Estimates for ideal, clean interfaces

When a film of Nb(110) on NiSi(111) (MnP structure) is calculated with ML-estimated r²SCAN+rVV10 (remark: this method has passed no lab check, and failed one on pairs that react), the interfacial cleavage energy is 4.21 J m-2.
We ran ML-estimated r²SCAN+rVV10 on a Na(110)/BaCu2Se2(001) junction (remark: this method failed a lab check: work of separation) and found that its work of separation (WoS) is 1.25 J m-2.